ZnGeN2 (010) grown on MgAs4 (100) by ML-r2SCAN+rVV10 (remark: this method failed a lab check) → work of separation 1.00 J m⁻²
LaSe (100) grown on Fe (110) by ML-r2SCAN+rVV10 (remark: this method failed a lab check) → work of separation 2.01 J m⁻²
PdAs2 (100) grown on Ba2SnO4 (001) by ML-r2SCAN+rVV10 (remark: this method failed a lab check) → work of separation 0.68 J m⁻²
Fm-3m Ag(110) on R-3m AgInO2(01-12) by ML-r2SCAN+rVV10 (remark: this method failed a lab check) → work of separation 1.28 J m⁻²